These calculated values have been blurred a little, so none is exact

approximate HSE06 predicts that S on the O sublattice adjacent to the O interstitial in monoclinic HfO2 (remark: S_O–O_i(+4) has rearranged away from the named sites; S_O–O_i(+2) has rearranged away from the named sites) has a transition level above valence band (+4/+2) of 1.09 eV.